crystal & symmetry & method & static dielectric constant \\
\hline
Sr3Ge6O9N4 & P3 & ML-r²SCAN & 13.1 \\
Cd4MnFe4Al6S20 & R-3m & ML-r²SCAN & 12.4 \\